Estimates for ideal, clean interfaces

compound; method; remark; interfacial work of separation [J m-2]
NbIr₃ (111) on lithium peroxide (0001); ML-estimated r2SCAN+rVV10; this method failed a lab check: work of separation; 1.14
P-3m1 SrMg2Bi2(10-11) on Pbam Bi2Al4O9(010); ML-estimated r2SCAN+rVV10; -; 0.7
Sr(001) on NiGe(011) (MnP structure); ML-estimated r2SCAN+rVV10; this method has passed no lab check, and failed one on pairs that react; 2.05
gallium (001) on MgBe₂N₂ (0001); ML-estimated r2SCAN+rVV10; this method failed a lab check: work of separation; 0.53
Pnma CaSnO3(100) on Pm-3m Na3OCl(110); ML-estimated r2SCAN+rVV10; -; 1.18
Cu₃Al (100) on Ta₂AlC (0001); ML-estimated r2SCAN+rVV10; -; 4.44
P63/mmc VP(10-10) on P-3m1 HfS2(0001); ML-estimated r2SCAN+rVV10; this method failed a lab check: work of separation; 0.32
dysprosium (101̄0) on aluminum (110); ML-estimated r2SCAN+rVV10; -; 2.48